Estimated by a model fitted to DFT

compound, functional, remark, result
P-6m2 WC(10-11) on P-3m1 CaI2(0001), surrogate r2SCAN+rVV10, this method failed a lab check: work of separation, work per unit area to separate the interface into two free surfaces 0.4 J/m^2
film of Pmn2_1 AgCd2GaS4(110) on Fm-3m CaO(100), surrogate r2SCAN+rVV10, -, work per unit area to separate the interface into two free surfaces 0.5 J/m^2
film of P-6m2 MoP(0001) on Cmc2_1 SrBi2Ta2O9(110), surrogate r2SCAN+rVV10, this method failed a lab check: work of separation, work per unit area to separate the interface into two free surfaces 1.9 J/m^2
Cmcm TaB(010) on Fm-3m LaH2(110), surrogate r2SCAN+rVV10, -, work per unit area to separate the interface into two free surfaces 2 J/m^2
film of Fm-3m Cu(100) on Fm-3m MnSe(100), surrogate r2SCAN+rVV10, this method failed a lab check: work of separation, work per unit area to separate the interface into two free surfaces 1.4 J/m^2
P63/mmc Ru(10-11) on Fm-3m DyH2(111), surrogate r2SCAN+rVV10, -, work per unit area to separate the interface into two free surfaces 3.2 J/m^2
film of I4/mcm Mo5Ge3(101) on P6_3/mmc Os(0001), surrogate r2SCAN+rVV10, -, work per unit area to separate the interface into two free surfaces 4.9 J/m^2
film of P6_222 TaGe2(10-11) on P-3m1 ZrTe2(0001), surrogate r2SCAN+rVV10, -, work per unit area to separate the interface into two free surfaces 0.6 J/m^2
film of Cmcm YGe(001) on Fm-3m Cu(100), surrogate r2SCAN+rVV10, -, work per unit area to separate the interface into two free surfaces 2.3 J/m^2
film of R-3m CuRhO2(10-14) on I4/mmm XeF2(101), surrogate r2SCAN+rVV10, -, work per unit area to separate the interface into two free surfaces 0.5 J/m^2
Pm-3m HoRh(110) on R-3c RhF3(01-12), surrogate r2SCAN+rVV10, this method failed a lab check: work of separation, work per unit area to separate the interface into two free surfaces 3.8 J/m^2
film of Fm-3m K2PdCl6(100) on Fm-3m GeTe(100), surrogate r2SCAN+rVV10, -, work per unit area to separate the interface into two free surfaces 0.2 J/m^2
film of Fd-3m MgCu2(100) on Fm-3m Al(100), surrogate r2SCAN+rVV10, -, work per unit area to separate the interface into two free surfaces 2.5 J/m^2
Cmcm ZrSi(001) on P-62m Pt2Ge(10-11), surrogate r2SCAN+rVV10, -, work per unit area to separate the interface into two free surfaces 3.8 J/m^2
film of Fddd TiSi2(010) on P6/mmm NbB2(0001), surrogate r2SCAN+rVV10, -, work per unit area to separate the interface into two free surfaces 4.2 J/m^2
film of R-3m KLuS2(0001) on P4_2/m La2Pd2O5(100), surrogate r2SCAN+rVV10, -, work per unit area to separate the interface into two free surfaces 0.7 J/m^2
B-terminated TaB2(0001)–Ir(001) interface, surrogate r2SCAN+rVV10, "this method has passed no lab check, and failed one on pairs that react", reversible work per unit area to separate the interface into two free surfaces 4.9 J/m^2
Fm-3m ScB12(110) on P63/mmc Ti3SiC2(0001), surrogate r2SCAN+rVV10, -, work per unit area to separate the interface into two free surfaces 5.5 J/m^2
film of Fm-3m Ag(110) on R-3m NaScO2(10-11), surrogate r2SCAN+rVV10, this method failed a lab check: work of separation, work per unit area to separate the interface into two free surfaces 0.8 J/m^2
film of P4/mcc NbTe4(111) on Pnma BaCl2(001), surrogate r2SCAN+rVV10, this method failed a lab check: work of separation, work per unit area to separate the interface into two free surfaces 0.3 J/m^2
Fm-3m Co2MnGa(100) on R-3c LaCuO3(01-12), surrogate r2SCAN+rVV10, -, work per unit area to separate the interface into two free surfaces 5.3 J/m^2
film of I4/mcm Mo5Si3(101) on Pnnm CaCl2(010), surrogate r2SCAN+rVV10, this method failed a lab check: work of separation, work per unit area to separate the interface into two free surfaces 0.9 J/m^2
film of P4/nmm BiOBr(001) on Pmc2_1 ScAlN2(100) [wurtzite (11-20)], surrogate r2SCAN+rVV10, -, work per unit area to separate the interface into two free surfaces 0.7 J/m^2
film of F-43m SiC(111)B on P-3m1 MgBe2N2(0001), surrogate r2SCAN+rVV10, -, work per unit area to separate the interface into two free surfaces 2.4 J/m^2